compound; symmetry; system; functional; remark; result
hexagonal tungsten disulfide; P63/mmc; Co_S center; ML-hybrid DFT (HSE06); further charges may be stable; (0/1−) defect level above the top of the valence band 0.85 eV
hexagonal ZnSr3As2O9; P63/mmc; -; ML-DFT (r2SCAN); -; shear modulus μ 45.8 GPa
C2/m Zn2V2O7(021) on top of Pnma Ca2GeO4(010); -; -; ML-r2SCAN+rVV10 with HSE06 band edges; -; valence-band offset (Zn2V2O7 minus Ca2GeO4) -0.12 eV
GaS monolayer supported on TaN(110); -; -; ML-r2SCAN+rVV10; -; unrelaxed work of separation W_sep 2.82 J m⁻²
melt-quenched amorphous As69Se31; -; -; ML-r2SCAN+rVV10; a learned potential made the glass; modulus of elasticity 19.8 GPa
trigonal RbCsB2Br8 (01-12) surface; P-3; -; ML-r2SCAN+rVV10; -; specific surface energy 0.14 J m⁻²
rhombohedral intermetallic Pd6Pt3Sn; R-3m; -; ML-DFT (r2SCAN); -; B_0 200 GPa
amorphous N61Nb39 oxide; -; -; ML-r2SCAN with HSE06's shift; "a learned potential made the glass; this method failed a lab check"; predicted Tauc gap 3.92 eV